Rough figures, taken from calculations and perturbed at random

Within approximate hybrid DFT (HSE06), a pair made of zirconium at the hafnium position and lanthanum at the hafnium position in ferroelectric orthorhombic HfO₂ (remark: the host may rearrange around La_Hf–Zr_Hf(+1)) is found to have a trap level Et − Ev (+1/0) of 0.22 eV.